Approximate values: calculated results with some random noise added.

Going by approximate r2SCAN+rVV10, the ideal work of separation for a CdI2-type PdTe2(0001)/cubic Co2MnGa(111) stack should be about 3.72 J m⁻².
Based on approximate r2SCAN+rVV10, the ideal work of separation for a hexagonal Hf(10-11)/Fe2P-type Pd2Si(11-21) stack is estimated at 4.17 J m⁻².
In approximate r2SCAN+rVV10, the ideal work of separation associated with a hexagonal NbAu2(10-10)/tetragonal CuAu(101) stack is 2.88 J m⁻².
As for a cubic MnO(100)/wurtzite-stannite Cu2MgSiS4(110) stack, the ideal work of separation with approximate r2SCAN+rVV10 comes out at 1.21 J m⁻².
With exchange and correlation described by approximate r2SCAN+rVV10, the ideal work of separation for a face-centered cubic Au(111)/orthorhombic BiTaO4(010) stack (remark: this method failed a lab check: work of separation) is about 0.59 J m⁻².
